Crystal	Symmetry	Case	Method	Remark	Result
Y5Pt2	#2	-	ML-r²SCAN	-	states at Fermi level 1.04 per eV per atom
Fe3Cu2Ni60Sn15	#123	-	ML-r²SCAN	-	magnetisation 0.311 T
Rb3Cu4F12	#229	-	ML-GGA-PBEsol	-	size of the spin polarisation at Fermi level 15.0 %
C8H10RbNO6S	#2	-	ML-r²SCAN+rVV10 shifted to the HSE06 gap	-	predicted onset above band gap 0.037 eV
EuYB2O6	#156	-	ML-r²SCAN	-	volume 11.9 Å³ per atom
BaZrBi2	#166	-	ML-r²SCAN+rVV10	-	interband ε2 (5 eV) 8.20
Ba2ErBiO6	#12	Sn_Bi defect	ML-r²SCAN, against HSE06's band edges	4f levels left out	defect's deepest level, from the nearer band edge 0.96 eV
Ti2Co3Sn	#164	-	ML-r²SCAN	-	highest plasma frequency 2.25 eV
Nd4O5Se	P-3m1	-	ML-r²SCAN+rVV10	-	density 7.00 g/cm³
MgAg(110)/trigonal SiO2(01-11) junction	-	-	ML-r²SCAN+rVV10	-	shortest distance across 1.93 Å
K2LiCrH6	#164	-	ML-r²SCAN	-	hole mass (in the ab plane) 48 m_e
Zr3Te	#223	-	ML-r²SCAN	-	universal anisotropy index 0.94
InGa3Sn	#11	-	ML-r²SCAN	-	predicted band gap with spin-orbit coupling 0.00 eV
PrMg(100)/LaOF(100) junction	-	-	ML-r²SCAN+rVV10	-	shortest distance across 2.32 Å
C8H12N2O3	P-1	-	ML-r²SCAN+SOC	-	conduction spin splitting coefficient α 0.0000 eV Å
ZnNiF4	#8	-	ML-r²SCAN	-	cohesive energy 3.98 eV/atom